# Estimates from a network trained on simulations for known or invented materials

With ML-r2SCAN, we obtain for Ca6ScTi10GeBi8 (#164) an energy of formation of -0.5 eV/atom. With an ML model of a dielectric-dependent hybrid + SOC, we obtain for β-Lu0.25Y0.5Ga1.25O3/β-Al0.25In0.25Ga1.5O3 on β-Ga2O3(010) (remark: this method failed a lab check) a hole barrier from the first layer into the second of 0.1 eV. With ML-DD-RSH-CAM, we obtain for an oxygen vacancy in Rh2Gd4O9 (#18) (remark: further charges may be stable) a transition level above valence band (+1/0) of 1.9 eV. Calculations on CaF2 (111)/Ge2Sb2Te5 (0001) with ML-r2SCAN+rVV10 (remark: this method failed a lab check) yield a work of separation of 0.2 J/m². With ML-PBEsol, we obtain for Co8Si (I4/mmm) a bulk modulus of 240 GPa. Calculations on a neutral Mn vacancy in MnFe4Si3 (Im-3m) (Mn-rich) with ML-r2SCAN yield a defect formation energy of 1.0 eV. Calculations on Mg2Si5O12 (#13) with ML-r2SCAN yield an electronic permittivity of 2.4. With an ML model of a learned potential, we obtain for non-crystalline Y21.5Si16.9O52.3N9.2 a density of 4.2 g/cm³. With ML-r2SCAN+rVV10, we obtain for non-crystalline B16.7Sn14.8Y5.6O63 (remark: a learned potential made the glass) a Young's modulus of 94 GPa. With ML-r2SCAN, we obtain for non-crystalline germanium-silicon-tellurium-sulfur (20 at.% Ge, 9 at.% Si, 19 at.% Te and 52 at.% S) (remark: a learned potential made the glass) a static dielectric constant of 8. With ML-r2SCAN, we obtain for AuLa (#221) a phonon-limited resistivity at 300 K of 38 μΩ cm. With ML-r2SCAN and PBEsol+U, we obtain for Pb8NiCu7La8S24 (#62) an electronic permittivity of 12. With ML-HSE06, we obtain for the (010) surface of Ra3Ge2B6O16 (P-1) (from the bulk band edges) an ionization energy of 6.7 eV. Calculations on SnSr3Te4 (#160) with ML-r2SCAN+rVV10 yield an estimated band gap of 1.0 eV. With ML-r2SCAN, we obtain for the Zr3GeO8(201) surface (#91) an ionization energy of 7.1 eV. With ML-r2SCAN+rVV10 with HSE06 band edges, we obtain for 1L-antimonene on a Zr (0001) electrode (remark: this method failed a lab check) an electron barrier of 0.9 eV. With ML-HSE06 with spin-orbit coupling where it matters, over all directions, we obtain for CeHfO2N (Pna21) a mean electron mass of 2.7 m_e. Calculations on amorphous Ta74Ge22Si4 oxide with ML-r2SCAN with HSE06's shift (remark: a learned potential made the glass; this method failed a lab check) yield an estimated Tauc gap of 4.8 eV. Calculations on R-3m Sr3P2O8(0001) on F-43m InP(111)A, fit 3 with ML-r2SCAN+rVV10 with HSE06 band edges yield a valence offset (film less substrate) of -2.7 eV. Calculations on GeS (P42/mmc) with ML-GW (G0W0 from r2SCAN) yield an estimated band gap of 0.6 eV. With ML-HSE06 + SOC, we obtain for Zn0.0625Cd0.9375Se/In0.625Ga0.375As on In0.875Al0.125As(001) (remark: this method failed a lab check) a hole barrier from the first layer into the second of -0.8 eV. With ML-r2SCAN with HSE06 band edges, we obtain for interstitial Si in Lu2Si2O7 (C2/m) (remark: further charges may be stable) a transition level above valence band (+1/0) of 4.5 eV. Calculations on Sn3MgLa4 (#140) with ML-r2SCAN yield an energy of formation of -0.8 eV/atom. With ML-r2SCAN with HSE06 band edges, we obtain for the interface between V2AlC and Ge (111) (remark: this method failed a lab check) an electron barrier of 0.6 eV. Calculations on Ba2Mn3Cu6Te4S4 (I4/mmm) with ML-r2SCAN+rVV10 (remark: without LO-TO splitting) yield a top optical phonon of 318 cm-1. With ML-r2SCAN, we obtain for AuTcZr2 (#225) a plasma frequency of 4.9 eV. Calculations on C3H4N2O2 (#15) with ML-HSE06 yield an estimated band gap of 4.9 eV. With ML-r2SCAN with HSE06 band edges, we obtain for the interface between LuB2 and Ge (110) (remark: this method failed a lab check) an electron barrier of 0.5 eV. With ML-r2SCAN with HSE06 band edges, we obtain for C vacancy in C8H14O10S2 (P21) (remark: further charges may be stable) a transition level above valence band (0/-1) of 4.4 eV. With ML-r2SCAN, we obtain for AlCoYLaO6 (#15) a static permittivity of 22. With ML-PBEsol, we obtain for AlGa2InSr4S10 (#14) a shear modulus of 24 GPa. Calculations on non-crystalline scandium-carbon-nitrogen-hydrogen (46 at.% Sc, 17 at.% C, 8 at.% N and 29 at.% H, 1.770 g/cm3) with ML-r2SCAN+rVV10 (remark: a learned potential made the glass) yield a Young's modulus of 83 GPa.